(101)-oriented Sr2PdGa7 surface in P4mm, No. 99 / ML-r2SCAN / E_surf 0.93 J/m2
amorphous Si0.7Ba0.3O1.03N0.44/GaN interface / ML-r2SCAN with hybrid band edges (remark: a learned potential made the glass; this method failed a lab check) / conduction band offset (insulator minus the semiconductor) 2.42 eV
Tb on a BeTe(001) substrate / ML-r2SCAN / interfacial energy per unit area (γ_int) -1.58 J/m2
Zr3Cu4Si2 on an AlGaAs2(001) substrate / ML-r2SCAN with HSE06 band edges (remark: this method failed a lab check) / barrier height ΦBn 0.81 eV